Machine-learning estimates, not calculations

At the estimated r²SCAN+rVV10 level, MgB<sub>2</sub> (10-11) [P6/mmm] on an YSi<sub>2</sub> (10-10) [P6/mmm] substrate shows a work of separation of 1.98 J/m^2.

According to estimated r²SCAN+rVV10, Cr<sub>3</sub>C (011) [Pnma] on a La<sub>2</sub>O<sub>2</sub>S (01-11) [P-3m1] substrate (remark: this method failed a lab check: work of separation) has a work of separation of 1.77 J/m^2.

At the estimated r²SCAN+rVV10 level, P63/mmc MnBi(10-10) on Fm-3m Rb2PbCl6(110) (remark: this method failed a lab check: work of separation) shows a work of separation of 1.15 J/m^2.

At the estimated r²SCAN+rVV10 level, TlAlF<sub>4</sub> (001) [P4/mmm] on a GeAsSe (001) [Pnna] substrate shows a work of separation of 0.2 J/m^2.